# ML estimates for known or invented materials

ML-r2SCAN meta-GGA predicts that Ta2Nb2Ru (I4/mmm, No. 139) has a reflectivity for light of wavelength 550 nm of 62.0 %.
ML-r2SCAN meta-GGA predicts that Y8P3OC4 (R-3m, No. 166) has a reflectivity for light of wavelength 550 nm of 31.1 %.